According to ML-r2SCAN, tetragonal Hf5Zn3 intermetallic (I4/mcm) has an elastic anisotropy (universal index) of 0.66. According to ML-r2SCAN, orthorhombic aluminum molybdenum sulfide (Al2MoS4) (Imma) has an elastic anisotropy (universal index) of 0.62.